Q: What does ML-r2SCAN give for hexagonal Ba(NO2)2·H2O [P6_5]?
A: The electron band mass is 9.1 m0.

Task: estimate the ML-r2SCAN result for orthorhombic TiBeSi [Pnma].
Answer: shear modulus μ 121 GPa